Machine-learning estimates, not calculations

Within ML-predicted r2SCAN+rVV10, Pm-3m BaNbO3(110) on Imma BaAg2(011) is found to have an interface separation energy of 1.1 J/m2.
the cubic ZrRu(110)/hexagonal Ru2B3(10-11) interface was studied in ML-predicted r2SCAN+rVV10, where its interface separation energy equals 4.7 J/m2.
the hexagonal technetium(0001)/orthorhombic platinum monogermanide (101) interface was studied in ML-predicted r2SCAN+rVV10, where its interface separation energy equals 3.6 J/m2.
Within ML-predicted r2SCAN+rVV10, the cubic ruthenium aluminide (110)/tetragonal dihafnium silicide (211) interface is found to have an interface separation energy of 4.3 J/m2.
the orthorhombic lanthanum lutetium oxide (100)/cubic zinc selenide (110) interface was studied in ML-predicted r2SCAN+rVV10, where its interface separation energy equals 1.2 J/m2.
Within ML-predicted r2SCAN+rVV10, the hexagonal Nb2AlC(0001)/cubic LaRh2(111) interface is found to have an interface separation energy of 3.4 J/m2.
Within ML-predicted r2SCAN+rVV10, the hexagonal samarium(0001)/cubic FeNi3(110) interface is found to have an interface separation energy of 3.7 J/m2.
Within ML-predicted r2SCAN+rVV10, the cubic Laves phase YPt2(110)/cubic rubidium sulfide (110) interface (remark: this method failed a lab check: work of separation) is found to have an interface separation energy of 1.1 J/m2.
Within ML-predicted r2SCAN+rVV10, the tetragonal potassium azide (001)/cubic sodium chloride (100) interface is found to have an interface separation energy of 0.3 J/m2.
Within ML-predicted r2SCAN+rVV10, the cubic zirconium dodecaboride (110)/cubic scandium dodecaboride (110) interface is found to have an interface separation energy of 6.2 J/m2.
the rhombohedral sodium azide (01-12)/monoclinic ditellurium pentoxide (001) interface was studied in ML-predicted r2SCAN+rVV10, where its interface separation energy equals 0.5 J/m2.
Within ML-predicted r2SCAN+rVV10, the cubic zirconium dodecaboride (100)/orthorhombic nickel germanide (001) interface is found to have an interface separation energy of 2.7 J/m2.
Within ML-predicted r2SCAN+rVV10, I41/amd BaCu2O2(001) on Fm-3m CrN(100) is found to have an interface separation energy of 1.4 J/m2.
P63/mmc Os(10-11) on P6/mmm YGa2(10-11) was studied in ML-predicted r2SCAN+rVV10, where its interface separation energy equals 3.9 J/m2.
the cubic ZrIr3(100)/cubic Laves phase YNi2(100) interface was studied in ML-predicted r2SCAN+rVV10, where its interface separation energy equals 4.4 J/m2.
Im-3m W(100) on Fm-3m Cs2PbCl6(100) was studied in ML-predicted r2SCAN+rVV10 (remark: this method failed a lab check: work of separation), where its interface separation energy equals 0.7 J/m2.